Zn2SSe [I-42d], S vacancy, in the growth that favours it most | ML-r2SCAN+rVV10 with HSE06 band edges (remark: further charges may be stable) | formation energy with Fermi level at valence band top (charge +1): 1.0 eV
HgCd7S8 [F-43m], Sr on Hg's site, in the growth that favours it most | ML-r2SCAN+rVV10 with HSE06 band edges (remark: further charges may be stable) | formation energy with Fermi level at valence band top (charge +1): 1.1 eV
K2TiVN3O13 [P21], I on O's site, in the growth that favours it most | ML-r2SCAN with HSE06 band edges (remark: further charges may be stable) | formation energy with Fermi level at valence band top (charge +1): 0.0 eV
Cu₂ZnSiTe₂S₂ [C2], Si-site Al (Al_Si), defect formation energy minimized over growth conditions | ML-r2SCAN with HSE06 band edges (remark: further charges may be stable) | formation energy with Fermi level at valence band top (charge +1): 1.6 eV
bismuth triselenide [Pnma], Bi self-interstitial (Biᵢ), defect formation energy minimized over growth conditions | ML-r2SCAN+rVV10 with HSE06 band edges (remark: further charges may be stable) | formation energy with Fermi level at valence band top (charge +1): 0.7 eV
lutetium(III) oxide [P2₁/c], Lu self-interstitial (Luᵢ), defect formation energy minimized over growth conditions | ML-r2SCAN with HSE06 band edges (remark: further charges may be stable) | formation energy with Fermi level at valence band top (charge +1): 1.3 eV
yttrium orthophosphate [I4₁/amd], O-site F (F_O), defect formation energy minimized over growth conditions | ML-r2SCAN with HSE06 band edges (remark: further charges may be stable) | formation energy with Fermi level at valence band top (charge +1): -2.4 eV
MgHgCd₂Se₄ [I4̄2m], Hg-site Li (Li_Hg), defect formation energy minimized over growth conditions | ML-r2SCAN+rVV10 with HSE06 band edges (remark: further charges may be stable) | formation energy with Fermi level at valence band top (charge +1): 1.1 eV
SrMg₂N₂ [P3̄m1], Mg-site Si (Si_Mg), defect formation energy minimized over growth conditions | ML-r2SCAN with HSE06 band edges (remark: further charges may be stable) | formation energy with Fermi level at valence band top (charge +1): 0.6 eV
Cs₂Te₃ [Cmc2₁], Te-site F (F_Te), defect formation energy minimized over growth conditions | ML-r2SCAN+rVV10 with HSE06 band edges (remark: further charges may be stable) | formation energy with Fermi level at valence band top (charge +1): 0.5 eV
Fr₃PaF₈ [I4/mmm], H at an interstitial site (Hᵢ), defect formation energy minimized over growth conditions | ML-r2SCAN with HSE06 band edges (remark: further charges may be stable) | formation energy with Fermi level at valence band top (charge +1): -2.9 eV
trisilicon tetranitride [Fd3̄m], N-site C (C_N), defect formation energy minimized over growth conditions | ML-r2SCAN with HSE06 band edges (remark: further charges may be stable) | formation energy with Fermi level at valence band top (charge +1): 1.5 eV